Machine-learning estimates, not calculations

{"formula": "cesium(110) (Im-3m) with an YRh2(100) (Fd-3m) overlayer", "xc": "ML-r2SCAN+rVV10", "interfacial work of separation [J/m²]": 1.01}
{"formula": "barium zinc fluoride (010) (Cmc21) with a Ti3AlC(110) (Pm-3m) overlayer", "xc": "ML-r2SCAN+rVV10", "remark": "this method failed a lab check: work of separation", "interfacial work of separation [J/m²]": 1.66}
{"formula": "Ga(010) on BaO-ended BaTiO3(001) (cubic perovskite structure)", "xc": "ML-r2SCAN+rVV10", "remark": "this method failed a lab check: a work of adhesion's change between two substrates", "interfacial work of separation [J/m²]": 0.59}
{"formula": "zinc monoantimonide (010) (Pbca) with a NdGa2(10-11) (P6/mmm) overlayer", "xc": "ML-r2SCAN+rVV10", "remark": "this method failed a lab check: work of separation", "interfacial work of separation [J/m²]": 1.41}
{"formula": "Fm-3m Rb2Te(110) on F-43m SiC(110)", "xc": "ML-r2SCAN+rVV10", "interfacial work of separation [J/m²]": 0.84}
{"formula": "tin tungstate (010) (Pnna) with a Ba3SnO(110) (Pm-3m) overlayer", "xc": "ML-r2SCAN+rVV10", "remark": "this method failed a lab check: work of separation", "interfacial work of separation [J/m²]": 1.35}
{"formula": "Fm-3m TaC(100) on Im-3 IrAs3(110)", "xc": "ML-r2SCAN+rVV10", "remark": "this method failed a lab check: work of separation", "interfacial work of separation [J/m²]": 1.73}
{"formula": "RbHoO2(0001) (R-3m) with a calcium sulfate (001) (Cmcm) overlayer", "xc": "ML-r2SCAN+rVV10", "interfacial work of separation [J/m²]": 0.24}
{"formula": "Sb2Te2Se(0001) (R-3m) with a niobium gallium carbide (0001) (P63/mmc) overlayer", "xc": "ML-r2SCAN+rVV10", "remark": "this method failed a lab check: work of separation", "interfacial work of separation [J/m²]": 2.48}
{"formula": "NaHoS2(10-14) (R-3m) with a zinc aluminum selenide (100) (I-4) overlayer", "xc": "ML-r2SCAN+rVV10", "interfacial work of separation [J/m²]": 0.22}
{"formula": "P6/mmm LaGa2(0001) on P-6m2 MoP(0001)", "xc": "ML-r2SCAN+rVV10", "interfacial work of separation [J/m²]": 3.95}
{"formula": "lithium(110)/barium fluoride (111)", "xc": "ML-r2SCAN+rVV10", "remark": "this method failed a lab check: a work of adhesion's change between two substrates", "interfacial work of separation [J/m²]": 0.58}
{"formula": "Ta3B2(111) (P4/mbm) with a TmAu(100) (Pm-3m) overlayer", "xc": "ML-r2SCAN+rVV10", "interfacial work of separation [J/m²]": 3.65}
{"formula": "Li2AgSb(110) (F-43m) with a CuAu(101) (P4/mmm) overlayer", "xc": "ML-r2SCAN+rVV10", "remark": "this method failed a lab check: work of separation", "interfacial work of separation [J/m²]": 1.73}
{"formula": "LaZn(110) (Pm-3m) with a pentatitanium trisilicide (10-11) (P63/mcm) overlayer", "xc": "ML-r2SCAN+rVV10", "interfacial work of separation [J/m²]": 2.57}
{"formula": "LuRh2(111) (Fd-3m) with an YbIn(100) (Pm-3m) overlayer", "xc": "ML-r2SCAN+rVV10", "interfacial work of separation [J/m²]": 3.26}
{"formula": "Cmcm Hf3AlN(001) on Fd-3m LaPt2(110)", "xc": "ML-r2SCAN+rVV10", "interfacial work of separation [J/m²]": 3.37}
{"formula": "nickel monoaluminide (110) (Pm-3m) with a nickel(110) (Fm-3m) overlayer", "xc": "ML-r2SCAN+rVV10", "interfacial work of separation [J/m²]": 3.87}
{"formula": "Fm-3m Ir(110) on Pnma SrHfO3(001)", "xc": "ML-r2SCAN+rVV10", "remark": "this method failed a lab check: work of separation", "interfacial work of separation [J/m²]": 2.05}
{"formula": "copper germanide (001) (Pmmn) with a tungsten diboride (0001) (P63/mmc) overlayer", "xc": "ML-r2SCAN+rVV10", "interfacial work of separation [J/m²]": 4}
{"formula": "barium molybdate (001) (I41/a) with an aluminum(100) (Fm-3m) overlayer", "xc": "ML-r2SCAN+rVV10", "remark": "this method failed a lab check: work of separation", "interfacial work of separation [J/m²]": 0.71}
{"formula": "CuPd(110)/nickel monosilicide (111)", "xc": "ML-r2SCAN+rVV10", "remark": "this method has passed no lab check, and failed one on pairs that react", "interfacial work of separation [J/m²]": 3.54}
{"formula": "Fm-3m CoSi2(110) on Fd-3m LuRh2(110)", "xc": "ML-r2SCAN+rVV10", "interfacial work of separation [J/m²]": 4.17}
{"formula": "Pnma CaH2(011) on C2/m As2Te3(001)", "xc": "ML-r2SCAN+rVV10", "interfacial work of separation [J/m²]": 0.55}